Ba2 Ga2 Hg1 P4 (space group C2/m, no. 12) by ML-r2SCAN meta-GGA (remark: without LO-TO splitting) => highest-frequency Γ mode without LO–TO splitting 340 cm⁻¹
Ca12 S2 Se9 Te1 (space group P63mc, no. 186) by ML-r2SCAN meta-GGA => electronic contribution to the dielectric constant from r2SCAN 5.03